Crystal & Space group & Case & Method & Remark & Result \\
\hline
bilayer CuTe2Cl & - & - & ML-r2SCAN+rVV10 & this method failed a lab check & work of separation 0.329 J/m² \\
Rb9Cs3Br8Cl4 & I212121, orthorhombic & - & ML-r2SCAN+rVV10 & - & predicted band gap 4.83 eV \\
ScN (100)/SrWO4 (101) heterojunction & - & - & ML-r2SCAN+rVV10 with HSE06 band edges & - & valence offset (film less substrate) 3.80 eV \\
Sn2Sc6SN & P4/mmm, tetragonal & - & ML-r2SCAN meta-GGA & - & predicted band gap 0.00 eV \\
Na2BiSbO6 & P21/c & O migration by the vacancy mechanism, charge: -2, path: the easiest & ML-HSE06 on a learned potential's paths & - & migration barrier 0.96 eV \\
Sc5Se4S & I4/m & - & ML-r2SCAN+rVV10 & - & predicted band gap 0.00 eV \\
AlZnRhZr & F-43m, cubic & - & ML-r2SCAN meta-GGA & - & plasma frequency 1.75 eV \\
amorphous Fe55P23Si22 & - & - & ML-r2SCAN meta-GGA & a learned potential made the glass; the modulus is about 15% above a fully relaxed glass's & Young's modulus 170 GPa \\
MnFe3W3O17 & P-1 & - & ML-r2SCAN+U & - & bulk modulus 37.2 GPa \\
Cs2KLiZn2O4 & P42/mnm & (100) surface, from the bulk band edges & ML-HSE06 hybrid DFT & - & ionization energy 3.47 eV \\
Fe2PbAs2O8F2 & P1, triclinic & - & ML-r2SCAN+U & - & mean electron effective mass 13.9 m_e \\
Co5NiGa6 & Cmmm & - & ML-r2SCAN meta-GGA & - & plasma frequency 4.47 eV \\
CuLaSnTe3 (2 1 0) surface & Pnma, orthorhombic & - & ML-r2SCAN meta-GGA & - & ionization energy 4.71 eV \\
Cu4Ti10BaRb2O26 & I4/mmm, tetragonal & - & ML-r2SCAN meta-GGA & - & electronic permittivity by r2SCAN 5.75 \\
NbSe2–BiOI monolayer interface & - & - & ML-r2SCAN+rVV10 & - & unrelaxed work of separation 0.24 J/m² \\
In0.3125Ga0.6875Sb/In0.5Al0.5As0.6875P0.3125 on GaSb(001) & - & - & ML-HSE06 with spin–orbit coupling & this method failed a lab check & electron barrier from the first layer into the second -0.07 eV \\